Estimated by a model fitted to DFT

According to surrogate HSE06, La on Ge's site next to a vacancy of Ge in diamond-cubic Ge [Fd-3m] has an E_bind for (La_Ge-V_Ge)^0 from La_Ge^0 + V_Ge^0 (positive if bound) of 2.96 eV.

According to surrogate HSE06, the Lu–Na complex (Lu_Hf–Na_Hf) in baddeleyite-type HfO2 has an E_bind for (Lu_Hf-Na_Hf)^0 from Lu_Hf^-1 + Na_Hf^+1 (positive if bound) of 0.63 eV.

According to ML-HSE06, a defect pair of Y substituting for Ga and a vanadium interstitial in β-Ga2O3 [C2/m] has an E_bind for Fermi energy at mid-gap (positive if bound) of 0.05 eV.

At the surrogate HSE06 level, F on O's site next to Re on La's site in hexagonal La2O3 [P-3m1] (remark: shallow levels aren't counted) shows a (+4/+3) charge transition level above the VBM of 1.73 eV.